Estimated by a model fitted to DFT

When R-3m KDyS2(10-14) on P4mm BaTiO3(210) is calculated with ML-predicted r²SCAN+rVV10, the work of separation is 1.4 J/m².